Note: every value here is a machine-learned estimate of the named method's result; none was calculated or measured. Some random noise has been added.

System: the 1NN complex of Cd substituting for Si with the Li interstitial in silicon; functional: surrogate HSE06; complex binding energy (sum of the two neutral formation energies minus that of the neutral pair): 1.3 eV.
The entry for the vacancy-centred AlMg2V cluster in silicon (remark: all defects neutral) records the surrogate HSE06 total cluster binding energy as about 4.98 eV.
With exchange and correlation described by surrogate HSE06, the total binding energy (neutral cluster relative to all its separate neutral parts, positive if bound) for a vacancy with one B and three Ge on neighbouring lattice sites in silicon is 2.0 eV.
Next is the Zr interstitial paired with Cl substituting for Ge at nearest-neighbour distance in germanium, where surrogate HSE06 puts the neutral-pair binding energy at 2.28 eV.
The surrogate HSE06 number for the pair dissociation energy (energy needed to split the neutral pair into isolated neutral defects) of B at a site normally held by Ge and an extra Zn atom between lattice sites in adjacent positions in the germanium lattice is 0.74 eV.
In the surrogate HSE06 description of an interstitial F atom and substitutional La on neighbouring sites in Ge (Fd-3m), the association energy (energy released on pairing, with all species neutral) is 1.8 eV.
In this work, the interstitial trapping energy (energy before capture minus energy after, neutral charge states throughout) for an extra Zn atom between lattice sites attached to the Zn4V complex in Ge at the surrogate HSE06 level is about 3.15 eV.
Surrogate HSE06 predicts the stepwise interstitial binding energy for one Al atom in an interstitial position attached to the P2V cluster in Ge (Fd-3m) (remark: all defects neutral) to be 4.89 eV.
Estimated pair dissociation energy (energy needed to split the neutral pair into isolated neutral defects) for the 1NN complex of an interstitial vanadium atom with the Ni_Si substitutional defect in SiGe, ordered as zinc blende (the real alloy is random) (surrogate HSE06): 2.00 eV.
When a single H atom replacing Si as a nearest neighbour of substitutional Ca on the Si site in silicon is treated with surrogate HSE06, the pair dissociation energy (energy needed to split the neutral pair into isolated neutral defects) is 3.04 eV.
